Estimates, from a fitted model

Columns: ML-estimated band gap E_g [electron-volts]; ML-estimated formation energy [eV per atom]
Ba3Gd2P3.6As0.4S16 (Pbcn, no. 60) 3.3 -1.4
Cu8Si0.99Ge0.01Se6 1.3 -0.27
KLa9Ti3Cl2O19 3.7 -3.6
Sn3Te2MoO10 2.7 -1.6
Cs3Hf2Sb5S18 (Cc, no. 9) 2.0 -0.79
LiEuAs0.96I0.04S3 1.8 -1.3
CuGa0.76In0.24Se2 (I-42d, no. 122) 1.5 -0.56
CsCd0.8SbHg0.2Se3 1.8 -0.70
Li0.9Fe0.89Zr0.11O2 2.2 -2.1
Ti2As2S7 1.2 -0.8
Pb0.98Sn0.02S 0.39 -0.50
Mg2Ge0.9Si0.1 0.70 -0.35
MgMn3Se4 2.8 -1.0
Hf0.2Zr0.8Se2 1.0 -1.5
CsAgSe2 (I-42d) 1.5 -0.66
SrBi4Te4S3 0.32 -0.54